Surrogate-model predictions for possibly hypothetical materials (not calculations)

Within ML-r2SCAN+rVV10 with HSE06 band edges, SrRuO3(101) deposited on BaSnO3(100), lattice match 3 (remark: this method failed a lab check) is found to have an n-type barrier height of -0.05 eV.

Within ML-DFT (r2SCAN), AlYLa2O6 (space group P21) (300 K) is found to have a κ_L (isotopically pure) of 2.91 W/m·K.

monolayer MoSSe (Se side down) on Tl(10-10) was studied in ML-r2SCAN+rVV10, where its unrelaxed work of adhesion equals 0.41 J/m2.

glassy Sc0.31Hf0.29Y0.26Si0.14O1.71 was studied in ML-r2SCAN+rVV10 (remark: a learned potential made the glass), where its dens. equals 5.79 g/cm3.

a (111)-oriented Bi2ZrMg surface (space group P4/mmm) was studied in ML-r2SCAN+rVV10, where its electron work function equals 4.08 eV.

C16H28O2S2Si4 (space group P-1) was studied in ML-r2SCAN+rVV10, where its effective mass of electrons equals 4.6 m₀.

the Hf0.7Ga0.3O1.85/SiGe interface was studied in ML-r2SCAN with hybrid band edges (remark: a learned potential made the glass; this method failed a lab check), where its electron barrier height equals 1.65 eV.

Ag12Ir13Si16 (space group Pm-3m) was studied in ML-DFT (r2SCAN), where its G equals 58 GPa.

Within ML-r2SCAN+rVV10, UO2(OH)2 (space group Pbca) is found to have a G of 23.6 GPa.

Ta3C3O (space group Cmcm) was studied in ML-DFT (r2SCAN), where its bulk elastic modulus equals 289 GPa.

Lu2Pd2O7 (space group Fd-3m) was studied in ML-DD-r2SCANH with spin-orbit coupling, where its estimated band gap equals 2.69 eV.

P4/nmm WO3(001) on P63mc AlN(11-20) was studied in ML-r2SCAN+rVV10 with HSE06 band edges, where its hole barrier from WO3 into AlN equals -1.44 eV.

the LaScO3/Y0.5Bi0.5Sc0.75Lu0.25O3 interface, strained to Ca0.5Pb0.5HfO3 (001) was studied in an ML model of a dielectric-dependent hybrid+SOC (remark: this method failed a lab check), where its electron barrier from LaScO3 into Y0.5Bi0.5Sc0.75Lu0.25O3 equals -1.11 eV.

the CuInSe2(110)/Cu2CdSnS4(001) interface was studied in ML-r2SCAN+rVV10 (remark: this method failed a lab check), where its work of interfacial separation equals 0.54 J/m2.

Within ML-r2SCAN+rVV10, Bi2InNb4NdO16 (space group P1) (remark: 4f levels left out) is found to have an estimated band gap of 3.06 eV.

Within ML-hybrid DFT (HSE06), a (011)-oriented C10H20CaN2O8S2 surface (space group P-1) (from the bulk band edges) is found to have an ionization potential of 6.97 eV.